1. amorphous YSiScON (23.3 at.% Y, 14.3 at.% Si, 3.3 at.% Sc, 40.2 at.% O and 18.9 at.% N): an ML model of a learned potential density 4.39 g/cm³
2. HgZn2Se3 (Cc), Cr dopant on a Zn site (Cr_{Zn}): ML-HSE06 (remark: further charges may be stable) transition level above valence band (+1/0) 0.49 eV